Estimated by a model fitted to DFT

{"formula": "film of FePt(100) on Ge2As2Te5(0001)", "xc": "ML-r²SCAN+rVV10", "remark": "this method failed a lab check: work of separation", "work per unit area to separate the interface into two free surfaces [J m-2]": 1.83}
{"formula": "film of TaP(101) on Fe(100)", "xc": "ML-r²SCAN+rVV10", "work per unit area to separate the interface into two free surfaces [J m-2]": 4.11}